Machine-learning estimates for known or invented materials:

formula & symmetry & functional & ε$_{2}$ at 1.25 eV excluding the intraband (Drude) term \\
\hline
orthorhombic La$_{2}$Pt$_{4}$Sr$_{3}$Zn$_{2}$ & Pmmm, orthorhombic & ML-r2SCAN+rVV10 & 22.3 \\
orthorhombic Ni$_{3}$Ru & Cmcm, orthorhombic & ML-DFT-r2SCAN & 57.9 \\
rhombohedral CuS$_{3}$Si$_{4}$Y$_{8}$ & R$\bar{3}$m, rhombohedral & ML-DFT-r2SCAN & 15.7 \\
La2Ir3Ge2 & Pbam & ML-DFT-r2SCAN & 24.1 \\